Estimates from a network trained on simulations for real and hypothetical materials.

Crystal, Space group, Theory, Birefringence at 589 nm
SrTe2O4(PO4)2, P21/c, ML-r²SCAN shifted to the HSE06 gap, 0.060
Ca2VF8, Cmc21, ML-r²SCAN+U shifted to the HSE06 gap, 0.053
Cu2SnTe2, C2/c, ML-r²SCAN+rVV10 shifted to the HSE06 gap, 0.96
ZnCr₂O(PO₄)₂, Pnma, ML-r²SCAN+U shifted to the HSE06 gap, 0.039
H₁₅C₉N₂O₅, P2₁/c, ML-r²SCAN+rVV10 shifted to the HSE06 gap, 0.35
AlNb(PO4)2, C2/m, ML-r²SCAN shifted to the HSE06 gap, 0.161
CsK₂Cd₂Cl₇, I4/mmm, ML-r²SCAN+rVV10 shifted to the HSE06 gap, 0.0039
Gd₃Bi₂O₁₀, P-1, ML-r²SCAN shifted to the HSE06 gap, 0.35